Estimates from a network trained on simulations (not simulated directly)

monolayer MoTe2 on TaSe2 by ML-r2SCAN+rVV10 -> unrelaxed separation energy per unit area 0.3 J/m2
cobalt disilicide (111)/1L-SnS2 contact by ML-r2SCAN+rVV10 -> unrelaxed separation energy per unit area 0.9 J/m2
cadmium(0001)/1L-PtSe2 contact by ML-r2SCAN+rVV10 -> unrelaxed separation energy per unit area 0.6 J/m2
monolayer Bi2Te3 on Rh(111) by ML-r2SCAN+rVV10 -> unrelaxed separation energy per unit area 1.9 J/m2
1T-TaSe2/1L-PbI2 contact by ML-r2SCAN+rVV10 -> unrelaxed separation energy per unit area 0.2 J/m2
platinum(110)/1L-BiOI contact by ML-r2SCAN+rVV10 -> unrelaxed separation energy per unit area 0.9 J/m2
lead(111)/1L-arsenene contact by ML-r2SCAN+rVV10 -> unrelaxed separation energy per unit area 0.4 J/m2
hafnium(0001)/1L-MoSSe (Se side down) contact by ML-r2SCAN+rVV10 -> unrelaxed separation energy per unit area 2.1 J/m2